Estimated by a model fitted to DFT

| Formula | Case | Functional | Result |
|---|---|---|---|
| monoclinic HfO2 | V_O defect paired with interstitial Cu at nearest-neighbour distance | ML-HSE06 | defect-pair binding energy for v_O(+2) + Cu_i(+2) → v_O–Cu_i(+4) -0.62 eV |
| monoclinic ZrO2 | Lu on Zr's site next to Sr on Zr's site | estimated HSE06 | binding energy (positive if they attract) (Lu_Zr(-1) + Sr_Zr(0) → Lu_Zr–Sr_Zr(-1)) 0.46 eV |